These calculated values have been blurred a little, so none is exact

Formula  Symmetry  Case  Method  Remark  Result
alpha-gallium mononitride  -  O–C complex (O_N–C_N)  approximate HSE06  the host may rearrange around C_N(+3)  complex binding energy (positive means attraction) for Fermi energy at the valence band edge -0.13 eV
cubic Y2O3  Ia-3  Al on Y's site next to Al on Y's site  approximate HSE06  -  complex binding energy (positive means attraction) for (Al_Y–Al_Y)′ formed from Al_Y′ + Al_Y^× 0.6 eV
indium gallium zinc oxide  P2/m  O–W complex (O_i–W_In), ordered alloy phase  approximate HSE06  the host may rearrange around W_In–O_i(0)  complex binding energy (positive means attraction) for (W_In–O_i)^× formed from W_In^•• + O_i′′ 1.79 eV
beta-gallium sesquioxide  C2/m  Zn–Fe complex (Zn_Ga–Fe_Ga)  approximate HSE06  -  complex binding energy (positive means attraction) for (Fe_Ga–Zn_Ga)^•• formed from Fe_Ga^• + Zn_Ga^• -0.13 eV
rutile TiO2  P42/mnm  F on O's site next to a vacancy of O  approximate HSE06  sensitive to the host's soft mode; F_O–v_O(+3) may not be converged  complex binding energy (positive means attraction) for Fermi energy at mid-gap 0.04 eV
monoclinic HfO2  P21/c  Si on Hf's site next to Si on Hf's site  approximate HSE06  some electrons of Si_Hf–Si_Hf(-4) may be the host's own; Si_Hf–Si_Hf(-4) may not be converged; some electrons of Si_Hf(-2) may be the host's own  complex binding energy (positive means attraction) for (Si_Hf–Si_Hf)′′′′ formed from Si_Hf′′ + Si_Hf′′ -0.55 eV
quartz (silicon(IV) oxide)  P3221  H–B complex (H_i–B_Si)  approximate HSE06  -  complex binding energy (positive means attraction) for (B_Si–H_i)^• formed from B_Si^× + H_i^• 0.59 eV
wurtzite zinc monoxide  P63mc  vacancy–F complex (Va_Zn–F_O)  approximate HSE06  -  complex binding energy (positive means attraction) for neutral pair from neutral constituents 3.39 eV